Estimated by a model fitted to DFT

β-Si₃N₄ (P6₃/m), C atom occupying a N lattice site paired with a Re atom occupying a Si lattice site | ML-HSE06 | pairing energy for (C_N-Re_Si)¹⁻ from C_N¹⁻ + Re_Si⁰ (positive = bound): 0.31 eV
HfO₂ (Pca2₁), P atom occupying an O lattice site paired with the O vacancy | ML-predicted HSE06 (remark: shallow levels aren't counted) | trap level E_t − E_v (1−/1+): 4.37 eV
Cu₂O (Pn-3m), Hfᵢ migration, cuprite, 3+ charge state | ML-estimated r2SCAN | migration barrier: 0.78 eV
3C-SiC, Cl atom occupying a C lattice site paired with an interstitial Be atom | ML-predicted HSE06 | pairing energy for Fermi level at the valence band maximum (positive = bound): -2.43 eV
wurtzite AlN, Ca atom occupying an Al lattice site paired with a Se atom occupying a N lattice site | ML-predicted HSE06 | pairing energy for (Ca_Al-Se_N)⁴⁺ from Ca_Al¹⁺ + Se_N³⁺ (positive = bound): 1.7 eV
B3 AlAs, Nb atom occupying an Al lattice site paired with a Sn atom occupying an Al lattice site | ML-HSE06 | pairing energy for (Nb_Al-Sn_Al)¹⁺ from Nb_Al⁰ + Sn_Al¹⁺ (positive = bound): 0.13 eV
diamond-cubic Ge, substitutional Cl atom paired with an interstitial F atom | ML-estimated HSE06 (remark: shallow levels aren't counted) | trap level E_t − E_v (0/2+): 0.53 eV
α-quartz GeO2 (P3121), Nb on Ge's site next to interstitial K | estimated HSE06 | pairing energy for (Nb_Ge-Kᵢ)¹⁺ from Nb_Ge⁰ + Kᵢ¹⁺ (positive = bound): 0.24 eV
2H-WSe₂, Na atom occupying a W lattice site paired with a S atom occupying a Se lattice site | ML-HSE06 | pairing energy for (Na_W-S_Se)¹⁻ from Na_W¹⁻ + S_Se⁰ (positive = bound): 0.61 eV
rutile TiO2 (P42/mnm), Ag on Ti's site next to C on O's site | ML-predicted HSE06 | pairing energy for (Ag_Ti-C_O)⁴⁻ from Ag_Ti³⁻ + C_O¹⁻ (positive = bound): 0.01 eV
wurtzite ZnO (P63mc), Ca on Zn's site next to N on O's site | ML-HSE06 | pairing energy for Fermi level at the conduction band minimum (positive = bound): -0.28 eV
zinc-blende CdTe, P atom occupying a Te lattice site paired with an Y atom occupying a Cd lattice site | surrogate HSE06 | pairing energy for Fermi level in the middle of the gap (positive = bound): 0.57 eV
zinc-blende GaAs (F-43m), interstitial H next to interstitial H | ML-predicted HSE06 | pairing energy for Fermi level at the conduction band minimum (positive = bound): 1.01 eV
hexagonal La2O3 (P-3m1), interstitial Be next to interstitial Fe | ML-estimated HSE06 (remark: shallow levels aren't counted) | trap level E_t − E_v (3+/4+): 2.28 eV
TiN, N-vacancy-assisted migration of N-site Ag | ML-estimated r2SCAN | migration barrier: 3.57 eV
CaF₂ (Fm-3m), Bᵢ migration, fluorite-type, 1+ charge state | ML-r2SCAN | migration barrier: 0.96 eV